Estimated by a model fitted to DFT

formula & space group & system & functional & remark & result \\
\hline
alpha-quartz silica & - & Si vacancy paired with B at the Si position & ML-HSE & - & binding energy of the complex (energy released on pairing) for ($\mathrm{B_{Si}}$–$\mathrm{V_{Si}}$)$^{-}$ formed from $\mathrm{B_{Si}}^{-}$ + $\mathrm{V_{Si}}^{0}$ 0.84 eV \\
cubic Sc2O3 & Ia-3 & C on O's site next to In on Sc's site & ML-predicted HSE & - & binding energy of the complex (energy released on pairing) for ($\mathrm{C_{O}}$–$\mathrm{In_{Sc}}$)$^{4+}$ formed from $\mathrm{C_{O}}^{4+}$ + $\mathrm{In_{Sc}}^{0}$ 0.42 eV \\
HfO2 & Pca21 & Sc on Hf's site next to interstitial N & surrogate HSE & - & binding energy of the complex (energy released on pairing) for ($\mathrm{Sc_{Hf}}$–$\mathrm{N_{i}}$)$^{0}$ formed from $\mathrm{Sc_{Hf}}^{-}$ + $\mathrm{N_{i}}^{+}$ 0.46 eV \\
BN & F-43m & Mo on B's site next to S on N's site & ML-HSE & shallow levels aren't counted & E(3+/2+) - E$_{VBM}$ 1.22 eV \\
3C-SiC & F-43m & Sc on Si's site next to a vacancy of Si & ML-estimated HSE & - & binding energy of the complex (energy released on pairing) for ($\mathrm{Sc_{Si}}$–$\mathrm{V_{Si}}$)$^{-}$ formed from $\mathrm{Sc_{Si}}^{-}$ + $\mathrm{V_{Si}}^{0}$ 0.28 eV \\
2H-MoS2 & P63/mmc & Si on Mo's site next to a vacancy of Mo & ML-HSE & - & binding energy of the complex (energy released on pairing) for ($\mathrm{Si_{Mo}}$–$\mathrm{V_{Mo}}$)$^{-}$ formed from $\mathrm{Si_{Mo}}^{0}$ + $\mathrm{V_{Mo}}^{-}$ 1.18 eV \\
CuAu-I ordered InGaAs$_{2}$ & - & Cu interstitial defect paired with B at the Ga position, ordered alloy structure & ML-predicted HSE & - & binding energy of the complex (energy released on pairing) for ($\mathrm{B_{Ga}}$–$\mathrm{Cu_{i}}$)$^{+}$ formed from $\mathrm{B_{Ga}}^{0}$ + $\mathrm{Cu_{i}}^{+}$ 0.08 eV \\
diamond cubic Si & Fd-3m & interstitial C next to interstitial Mn & ML-predicted HSE & - & binding energy of the complex (energy released on pairing) for ($\mathrm{C_{i}}$–$\mathrm{Mn_{i}}$)$^{+}$ formed from $\mathrm{C_{i}}^{0}$ + $\mathrm{Mn_{i}}^{+}$ 2.13 eV \\
hafnon (hafnium silicate) & - & K interstitial defect paired with Sc at the Hf position & ML-HSE & - & binding energy of the complex (energy released on pairing) for n-type limit, E$_{F}$ = E$_{c}$ -0.36 eV \\
C & Fd-3m & Ga on C's site next to Si on C's site & ML-predicted HSE & - & binding energy of the complex (energy released on pairing) for ($\mathrm{Ga_{C}}$–$\mathrm{Si_{C}}$)$^{0}$ formed from $\mathrm{Ga_{C}}^{0}$ + $\mathrm{Si_{C}}^{0}$ -0.99 eV \\
monoclinic ZrO2 & P21/c & Sn on Zr's site next to Y on Zr's site & ML-predicted HSE & - & binding energy of the complex (energy released on pairing) for ($\mathrm{Sn_{Zr}}$–$\mathrm{Y_{Zr}}$)$^{0}$ formed from $\mathrm{Sn_{Zr}}^{0}$ + $\mathrm{Y_{Zr}}^{0}$ 0.29 eV \\
diamond-cubic germanium & Fd$\bar{3}$m, #227 & substitutional Te dopant paired with a substitutional P dopant & estimated HSE & - & binding energy of the complex (energy released on pairing) for ($\mathrm{P_{Ge}}$–$\mathrm{Te_{Ge}}$)$^{2+}$ formed from $\mathrm{P_{Ge}}^{+}$ + $\mathrm{Te_{Ge}}^{2+}$ + e⁻ -0.26 eV \\
zinc-blende SiGe & F-43m & P on Ge's site next to interstitial Mn, an ordered alloy & estimated HSE & - & binding energy of the complex (energy released on pairing) for ($\mathrm{P_{Ge}}$–$\mathrm{Mn_{i}}$)$^{+}$ formed from $\mathrm{P_{Ge}}^{+}$ + $\mathrm{Mn_{i}}^{0}$ 0.17 eV \\
wurtzite gallium nitride & - & vanadium interstitial defect paired with As at the N position & ML-estimated HSE & shallow levels aren't counted & E$_{CBM}$ - E(+/0) 0.27 eV \\
Al & Fm-3m & Ti migration by the vacancy mechanism, fcc, on Al's site, paired with a vacancy of Al & surrogate r²SCAN & - & migration barrier 1.4 eV \\
rock-salt magnesium oxide & - & Mg vacancy paired with C at the Mg position & estimated HSE & - & binding energy of the complex (energy released on pairing) for ($\mathrm{C_{Mg}}$–$\mathrm{V_{Mg}}$)$^{+}$ formed from $\mathrm{C_{Mg}}^{2+}$ + $\mathrm{V_{Mg}}^{-}$ 2.07 eV \\